# Learned estimates of DFT results for real and hypothetical materials (not first-principles results)

Within ML-HSE06, a vanadium-on-iron antisite in Sr2FeV3O11 [P-1, #2] (remark: further charges may be stable) is found to have an E_CBM - E(+/0) of 1.75 eV.

Substitutional bromine on the sulfur site in Ca2P2S6 [P21/c, #14] was studied in ML-r2SCAN with HSE06 band edges (remark: further charges may be stable), where its E_CBM - E(+/0) equals 1.98 eV.

Within ML-r2SCAN+rVV10 with HSE06 band edges, Te on As's site in Ba3Si2As4 [C2/c] (remark: further charges may be stable) is found to have an E_CBM - E(+/0) of 0.01 eV.

Within ML-HSE06, substitutional zirconium on the copper site in Cu3Ga3Te4Se2 [C2, #5] (remark: further charges may be stable) is found to have an E_CBM - E(+/0) of 0.25 eV.

A tantalum-on-magnesium antisite in Mg2TaN3 [Cmc21, #36] was studied in ML-DD-RSH-CAM (remark: further charges may be stable), where its E_CBM - E(+/0) equals 1.02 eV.

S on I's site in NaBa4Y2B8O18IBr2 [P42nm] was studied in ML-DD-RSH-CAM (remark: further charges may be stable), where its E_CBM - E(+/0) equals 4.84 eV.

Hydrogen at an interstitial site in BaCu2Se2 [Pnma, #62] was studied in ML-HSE06 (remark: further charges may be stable), where its E_CBM - E(+/0) equals 1.21 eV.

Within ML-r2SCAN with HSE06 band edges, Cl on O's site in In7GeIrO8 [F-43m] (remark: further charges may be stable) is found to have an E_CBM - E(+/0) of 0.00 eV.

Substitutional gadolinium on the mercury site in MgHgTe2 [I-42d, #122] was studied in ML-HSE06 (remark: further charges may be stable; 4f levels left out), where its E_CBM - E(+/0) equals 0.01 eV.

A nitrogen-on-oxygen antisite in AtAsO3NH3 [P63, #173] was studied in ML-r2SCAN with HSE06 band edges (remark: further charges may be stable), where its E_CBM - E(+/0) equals 2.96 eV.

Within ML-HSE06, Nb on Ti's site in TiO2 [Pbcn] (remark: further charges may be stable) is found to have an E_CBM - E(+/0) of 0.51 eV.

Substitutional carbon on the oxygen site in Cs2CrO4 [Pnma, #62] was studied in ML-HSE06 (remark: further charges may be stable), where its E_CBM - E(+/0) equals 1.65 eV.

Within ML-HSE06, substitutional sodium on the calcium site in Sr2Ca3Br4Cl6 [C2/m, #12] (remark: further charges may be stable) is found to have an E_CBM - E(+/0) of 5.55 eV.

Within ML-r2SCAN with HSE06 band edges, substitutional nickel on the gallium site in Zn3InGaO6 [R3m, #160] (remark: further charges may be stable) is found to have an E_CBM - E(+/0) of 2.32 eV.

Within ML-HSE06, substitutional cerium on the indium site in In3GaSb4 [I-42m, #121] (remark: further charges may be stable) is found to have an E_CBM - E(+/0) of 0.46 eV.

Within ML-r2SCAN with HSE06 band edges, substitutional fluorine on the oxygen site in Sr7Zr(BO3)6 [R-3, #148] (remark: further charges may be stable) is found to have an E_CBM - E(+/0) of 1.23 eV.

Hf on Er's site in La3ErHf2Se10 [P1] was studied in ML-r2SCAN with HSE06 band edges (remark: further charges may be stable; 4f levels left out), where its E_CBM - E(+/0) equals 0.04 eV.

Substitutional iodine on the sulfur site in GeS2 [I41/acd, #142] was studied in ML-DD-RSH-CAM (remark: further charges may be stable), where its E_CBM - E(+/0) equals 1.55 eV.

N vacancy in Be4SiN4 [P-43m] was studied in ML-r2SCAN with HSE06 band edges (remark: further charges may be stable), where its E_CBM - E(+/0) equals 0.66 eV.

F on Se's site in Na2In2SeS3 [C2] was studied in ML-HSE06 (remark: further charges may be stable), where its E_CBM - E(+/0) equals 0.78 eV.

H on Se's site in Bi2SeS2 [R3m] was studied in ML-DD-RSH-CAM (remark: further charges may be stable), where its E_CBM - E(+/0) equals 0.00 eV.

Within ML-HSE06, substitutional aluminum on the titanium site in K2TiO3 [Cmcm, #63] (remark: further charges may be stable) is found to have an E_CBM - E(+/0) of 4.20 eV.

Hydrogen at an interstitial site in B3 BeTe was studied in ML-HSE06 (remark: further charges may be stable), where its E_CBM - E(+/0) equals 1.91 eV.

Within ML-r2SCAN with HSE06 band edges, a phosphorus monovacancy in ThAg2P2 [P-3m1, #164] (remark: further charges may be stable) is found to have an E_CBM - E(+/0) of 0.15 eV.